Machine-learning estimates, not calculations

formula	case	method	result
ferroelectric orthorhombic HfO2	1NN complex of one Fe atom in an interstitial position with Be at a site normally held by Hf	ML-HSE06	binding energy at E_F = the conduction band's bottom 0.26 eV
wurtzite GaN	O_N-Ga_i complex	estimated HSE06	binding energy (positive if they attract) (O_N(+1) + Ga_i(+1) → O_N–Ga_i(+2)) -0.3 eV